Predictions of a model fitted to DFT for possibly hypothetical materials (not simulated directly):

When a pair of Pt_Rh and Rh_Pt antisite defects in tetragonal Al₄PtRh [P4/mmm] (charge: 0) is calculated with ML-r²SCAN, the E_f (close antisite pair) is 0.01 eV.